Estimates for ideal, clean interfaces

estimated r2SCAN+rVV10 run on Ta2B (001) [I4/mcm]/Sr (10-11) [P63/mmc] interface finished: ideal work of separation = 2.13 J/m^2
estimated r2SCAN+rVV10 run on Cmcm FeAl6(111) on I4/mcm Co2B(101) finished: ideal work of separation = 4.09 J/m^2
estimated r2SCAN+rVV10 run on LaMg (100) [Pm-3m]/NbIr3 (110) [Pm-3m] interface finished: ideal work of separation = 4.17 J/m^2
estimated r2SCAN+rVV10 run on RuSi (100) [P213]/PbSe (100) [Fm-3m] interface finished: ideal work of separation = 1.3 J/m^2
estimated r2SCAN+rVV10 run on Ni2Si (100) [Pnma]/Be (10-10) [P63/mmc] interface finished: ideal work of separation = 4.29 J/m^2
estimated r2SCAN+rVV10 run on Cr (100) [Im-3m]/TaN (100) [Fm-3m] interface finished: ideal work of separation = 2.03 J/m^2
estimated r2SCAN+rVV10 run on CoPt (001) [P4/mmm]/LaRhO3 (100) [Pnma] interface (remark: this method failed a lab check: work of separation) finished: ideal work of separation = 3.15 J/m^2
estimated r2SCAN+rVV10 run on Co (0001)/V2O5 (001) interface (remark: this method failed a lab check: a work of adhesion's change between two substrates) finished: ideal work of separation = 1.35 J/m^2
estimated r2SCAN+rVV10 run on ScB2 (11-20) [P6/mmm]/GaGeTe (0001) [R-3m] interface (remark: this method failed a lab check: work of separation) finished: ideal work of separation = 0.74 J/m^2
estimated r2SCAN+rVV10 run on Cu (111) [Fm-3m]/Ga2Se3 (010) [Cc] interface (remark: this method failed a lab check: work of separation) finished: ideal work of separation = 1.31 J/m^2
estimated r2SCAN+rVV10 run on TiN (100) [Fm-3m]/InAs (100) [F-43m] interface (remark: this method failed a lab check: work of separation) finished: ideal work of separation = 1.04 J/m^2
estimated r2SCAN+rVV10 run on Ni (111)/PtSi (011) interface (remark: this method has passed no lab check, and failed one on pairs that react) finished: ideal work of separation = 3.57 J/m^2